These calculated values have been blurred a little, so none is exact

wurtzite GaN (P63mc), H interstitial beside an As_N substitution
functional: approximate HSE06
binding energy (positive if they attract) (Fermi level at the conduction band's bottom): 0.57 eV

4H-SiC (P63mc), Sc on Si's site next to a vacancy of Si
functional: approximate HSE06
remark: Sc_Si–v_Si(-4) may not be converged; Sc_Si–v_Si can rearrange into a lower defect; v_Si can rearrange into a lower defect
fixed-charge binding energy (q = -4): -0.64 eV

monoclinic HfO2, Ba_Hf-Nb_Hf complex
functional: approximate HSE06
remark: the host may rearrange around Ba_Hf(0)
binding energy, neutral complex from neutral partners: 3.01 eV

HfZrO4 (Pc), aluminum at a zirconium site beside aluminum substituting for hafnium, an ordered alloy
functional: approximate HSE06
remark: the host may rearrange around Al_Hf–Al_Zr(0)
binding energy with pair and constituents neutral: 1.01 eV

monoclinic ZrO2, carbon substituting for oxygen beside a carbon atom occupying an oxygen site
functional: approximate HSE06
remark: a level of C_O–C_O may be missing
charge-conserving binding energy for C_O(-2) + C_O(0) → C_O–C_O(-2): 2.01 eV

theta-Al2O3 (C2/m), Hf on Al's site next to Si on Al's site
functional: approximate HSE06
binding energy for Hf_Al(-1) + Si_Al(+1) → Hf_Al–Si_Al(0): 1.29 eV